Surrogate-model predictions

| compound | theory | remark | work of separation per unit area [J m-2] |
|---|---|---|---|
| Ta(110) (Im-3m) grown on AgScO2(0001) (R-3m) | surrogate r2SCAN+rVV10 | this method failed a lab check: work of separation | 2.49 |
| Pt(110) (Fm-3m) grown on Ba3As14(010) (P21/c) | surrogate r2SCAN+rVV10 | this method failed a lab check: work of separation | 2.64 |